To the reader: each result here is what a machine-learned model estimates the named functional would give, not a calculation or measurement. Some random noise has been added.

For reference, the surrogate HSE06 binding energy (energy released when two neutral defects form a neutral pair) for the nearest-neighbour configuration of the O-on-Se substitution and an added Fe atom on top of the layer in monolayer MoSe2 is -0.11 eV.
Note that the surrogate HSE06 defect-pair binding energy for a defect pair in Ga2O3 (C2/m) with Mo at an interstitial site next to Sn substituting for Ga (remark: all defects neutral) is -1.0 eV.
Next is a single Te atom replacing O adjacent to the H_O substitutional defect in α-quartz SiO2 (remark: all defects neutral), where surrogate HSE06 puts the pairwise binding energy at 0.44 eV.
The surrogate HSE06 neutral-state binding energy for a single Mo vacancy next to an added Pt atom on top of the layer in monolayer MoSe2 is about 4.6 eV.
In this work, the binding energy (drop in energy from two distant neutral defects to one neutral pair) for the Ni_i defect with the F-on-As substitution as its nearest neighbour in AlAs (F-43m) at the surrogate HSE06 level is about 2.18 eV.
